Estimated by a model fitted to DFT

With estimated r2SCAN+rVV10, we obtain for Pd(111)/orthorhombic perovskite-structured CaTiO₃(001) (remark: this method failed a lab check: a work of adhesion's change between two substrates) an interfacial work of separation of 1.2 J m⁻².